Estimated by a model fitted to DFT

Ti₂C(110) with a TiN(100) overlayer was studied in estimated r2SCAN+rVV10, where its work of separation equals 2.25 J/m². MgCN₂(011̄2) with a hexagonal NbN(101̄1) overlayer was studied in estimated r2SCAN+rVV10 (remark: this method failed a lab check: work of separation), where its work of separation equals 1.48 J/m². Al(111)/LaScO₃(100) (orthorhombic perovskite type) was studied in estimated r2SCAN+rVV10 (remark: this method failed a lab check: a work of adhesion's change between two substrates), where its work of separation equals 1.27 J/m². Within estimated r2SCAN+rVV10, SmRh(110) with a Pd(111) overlayer is found to have a work of separation of 3.65 J/m².